| compound | theory | remark | ideal work of separation [J/m2] |
|---|---|---|---|
| PdS2 (2L) | ML-r²SCAN+rVV10 | this method failed a lab check | 0.400 |
| TiOI (2L) | ML-r²SCAN+rVV10 | this method failed a lab check | 0.254 |
| SnBi2Te4 (2L) | ML-r²SCAN+rVV10 | this method failed a lab check | 0.310 |
| Ta2NS2 (2L) | ML-r²SCAN+rVV10 | this method failed a lab check | 0.370 |
| InCl3 (2L) | ML-r²SCAN+rVV10 | this method failed a lab check | 0.170 |
| AgIO3 (2L) | ML-r²SCAN+rVV10 | this method failed a lab check | 0.739 |
| Re3Te4Cl (2L) | ML-r²SCAN+rVV10 | this method failed a lab check | 0.341 |
| HgBi2S4 (2L) | ML-r²SCAN+rVV10 | this method failed a lab check | 0.501 |
| HfReTe4 (2L) | ML-r²SCAN+rVV10 | this method failed a lab check | 0.343 |
| SrB2N2H10 (2L) | ML-r²SCAN+rVV10 | this method failed a lab check | 0.285 |
| SrHI (2L) | ML-r²SCAN+rVV10 | this method failed a lab check | 0.251 |
| Nb2MoS6 (2L) | ML-r²SCAN+rVV10 | this method failed a lab check | 0.372 |
| ScHCl (2L) | ML-r²SCAN+rVV10 | this method failed a lab check | 0.232 |
| InCu2Se4 (2L) | ML-r²SCAN+rVV10 | this method failed a lab check | 0.389 |
| Ga2Te3 (2L) | ML-r²SCAN+rVV10 | this method failed a lab check | 0.256 |
| bilayer Sb2SeS2 | ML-r²SCAN+rVV10 | this method failed a lab check | 0.287 |
| La2GeI2 bilayer (space group No. 166) | ML-r²SCAN+rVV10 | this method failed a lab check | 0.197 |
| MgSb2F12 (2L) | ML-r²SCAN+rVV10 | this method failed a lab check | 0.287 |
| bilayer YCBr | ML-r²SCAN+rVV10 | this method failed a lab check | 0.226 |
| Cu2Cl3O10 (2L) | ML-r²SCAN+rVV10 | this method failed a lab check | 0.284 |
| VPS4 (2L) | ML-r²SCAN+rVV10 | this method failed a lab check | 0.246 |
| NbOsSe4 (2L) | ML-r²SCAN+rVV10 | this method failed a lab check | 0.366 |
| NbTe2Br2 (2L) | ML-r²SCAN+rVV10 | this method failed a lab check | 0.239 |
| MnAs2Se4 (2L) | ML-r²SCAN+rVV10 | this method failed a lab check | 0.307 |
| Li2TeO3 (2L) | ML-r²SCAN+rVV10 | this method failed a lab check | 0.274 |
| Co3S2O6Cl2 (2L) | ML-r²SCAN+rVV10 | this method failed a lab check | 0.279 |
| bilayer SnAs2Te4 | ML-r²SCAN+rVV10 | this method failed a lab check | 0.342 |
| LaSe3 (2L) | ML-r²SCAN+rVV10 | this method failed a lab check | 0.343 |
| bilayer VO(OH)2 | ML-r²SCAN+rVV10 | this method failed a lab check | 0.933 |
| HfTe2 (2L) | ML-r²SCAN+rVV10 | this method failed a lab check | 0.310 |
| ZrNbSe4 (2L) | ML-r²SCAN+rVV10 | this method failed a lab check | 0.339 |
| bilayer Bi2Te3 | ML-r²SCAN+rVV10 | this method failed a lab check | 0.301 |